A fitted model's guesses for known or invented materials:

We ran ML-r2SCAN+rVV10 on Si(100) on top of SrSb2O6(11-20) (remark: this method failed a lab check) and found that its work of separation per unit area is 2.65 J/m^2. When Ac2Fe14Co3 (space group R-3m) is calculated with ML-DFT-r2SCAN, the modulus of rigidity is 52 GPa.